Machine-learning estimates, not calculations

| formula | functional | remark | work of separation [J/m²] |
|---|---|---|---|
| Ti3Al(0001)/Au(111) | ML-predicted r2SCAN+rVV10 | - | 4.1 |
| TaB(111)/cubic ZnS(110) | ML-predicted r2SCAN+rVV10 | this method failed a lab check: work of separation | 1.7 |
| Cu(110)/Co2B(110) | ML-predicted r2SCAN+rVV10 | - | 4.1 |
| Sc5Si3(0001)/KHoS2(0001) | ML-predicted r2SCAN+rVV10 | this method failed a lab check: work of separation | 1.2 |
| hexagonal BN(0001)/Tl2PtCl6(111) | ML-predicted r2SCAN+rVV10 | - | 0.3 |
| RbTbSe2(10-14)/CuGaS2(110) | ML-predicted r2SCAN+rVV10 | - | 0.5 |
| P63/mmc Na3Sb(10-10) on P-3m1 HfS2(0001) | ML-predicted r2SCAN+rVV10 | - | 0.4 |
| Ti2O3(0001)/TbHg(100) | ML-predicted r2SCAN+rVV10 | - | 2.9 |